Learned estimates of DFT results (not first-principles results):

Q: What does ML-r²SCAN+U give for silver aluminate [R-3m, #166]?
A: The Debye temperature θ<sub>D</sub> from the average phonon frequency is 758 K.

Task: estimate the ML-r²SCAN+rVV10 shifted to the HSE06 gap result for C<sub>4</sub>H<sub>7</sub>GaO<sub>8</sub> [Ibam, #72].
Answer: c-axis refractive index at 589 nm 1.6

Task: estimate the ML-r2SCAN meta-GGA result for ordered LaMg<sub>2</sub>InSn<sub>0.75</sub>Ge<sub>0.25</sub> [P-3, #147].
Answer: bulk modulus 51 GPa

Q: What does ML-r2SCAN meta-GGA give for Pd<sub>3</sub>Cu<sub>2</sub>Au<sub>2</sub> [C2/m, #12]?
A: The ε<sub>2</sub>^inter(1.5 eV) is 24.

Task: estimate the ML-r²SCAN+rVV10 result for HfPt<sub>23</sub>Al<sub>8</sub>Sb<sub>32</sub> [Imm2, #44].
Answer: mass density 10 g cm⁻³

Q: What does ML-r2SCAN meta-GGA give for the ScZrPt<sub>2</sub> (100) surface [P4/mmm, #123]?
A: The direction-averaged surface stress (tensile positive) is 1.6 N/m.

Q: What does ML-r2SCAN meta-GGA give for Zr<sub>2</sub>N<sub>2</sub>Se [P6<sub>3</sub>/mmc, #194]?
A: The Fröhlich coupling constant α for holes is 0.7.

Q: What does ML-r2SCAN meta-GGA give for TlCdO(VO<sub>4</sub>) [C2/c, #15]?
A: The valence-band separation E<sub>v1</sub> − E<sub>v2</sub> is 0.16 eV.